Surrogate-model predictions

| Compound | Theory | Work of separation [J m⁻²] |
|---|---|---|
| orthorhombic Pd₃B (110) on top of hexagonal Mo₂GaC (101̄2) | ML-r2SCAN+rVV10 | 3.26 |